# Values estimated by a neural network for known or invented materials (not calculations)

We ran ML-DFT (r2SCAN) on the (10-1) surface of Sr2InPaO6 in P21/c (from the bulk band edges) and found that its ionization potential is 6.06 eV. We ran ML-hybrid DFT (HSE06) on a (001)-oriented surface of monoclinic NiIn2F8 in P2_1/c, monoclinic (from the bulk band edges) and found that its ionization potential is 10.47 eV. When the (001) surface of TeSiO in P21/m (from the bulk band edges) is calculated with ML-r2SCAN+rVV10, the ionization potential is 5.12 eV. When a (01-12)-oriented surface of rhombohedral CaHfF6 in R-3, rhombohedral (from the bulk band edges) is calculated with ML-hybrid DFT (HSE06), the ionization potential is 11.23 eV.